Machine-learning estimates, not calculations

{"formula": "wurtzite GaN", "case": "interstitial H adjacent to an extra Be atom between lattice sites", "xc": "ML-predicted HSE06", "binding energy (positive if they attract) (Fermi level at the valence band's top) [eV]": -0.73}
{"formula": "4H-CSi", "sg": "P63mc", "case": "Be substituting for Si next to vanadium substituting for Si", "xc": "ML-predicted HSE06", "remark": "shallow levels aren't counted", "transition level below conduction band (-2/-3) [eV]": 0.02}
{"formula": "wurtzite AlN", "sg": "P63mc", "case": "complex of substitutional Ca on the Al sublattice and an extra, interstitial Na atom", "xc": "estimated HSE06", "remark": "shallow levels aren't counted", "thermodynamic +1/0 level above the valence band [eV]": 0.65}
{"formula": "ferroelectric orthorhombic HfO2", "case": "Fe at an interstitial site immediately neighbouring one Br atom in place of a host O atom", "xc": "ML-HSE06", "binding energy (positive if they attract) (Br_O(+1) + Fe_i(+1) → Br_O–Fe_i(+2)) [eV]": -0.02}
{"formula": "β-Ga2O3", "case": "nearest-neighbor pair of an O interstitial and an extra, interstitial C atom", "xc": "ML-HSE06", "remark": "shallow levels aren't counted", "position of the 0/-1 level above the VBM [eV]": 3.88}
{"formula": "silicon", "case": "V_Si vacancy paired with a N_i interstitial", "xc": "ML-estimated HSE06", "equilibrium binding energy at mid-gap [eV]": 2.83}
{"formula": "Al2O3", "case": "interstitial Si with charge +2, θ-phase", "xc": "ML-estimated HSE06", "migration energy [eV]": 0.95}
{"formula": "α-quartz SiO2", "case": "1NN complex of an interstitial Li atom with the H interstitial", "xc": "ML-predicted HSE06", "remark": "shallow levels aren't counted", "transition level above valence band (+2/0) [eV]": 3.59}
{"formula": "anatase TiO2", "case": "interstitial Re atom in the +5 charge state", "xc": "ML-predicted r2SCAN", "diffusion barrier [eV]": 2.08}
{"formula": "monoclinic ZrO2", "sg": "P21/c", "case": "Fe on Zr's site next to Fe on Zr's site", "xc": "ML-predicted HSE06", "remark": "shallow levels aren't counted", "distance of the +2/+1 level below the conduction band [eV]": 4.58}